| compound | symmetry | functional | electronic permittivity |
|---|---|---|---|
| La24O33(PO4)2 | P222 | ML-DFT (r2SCAN) | 3.96 |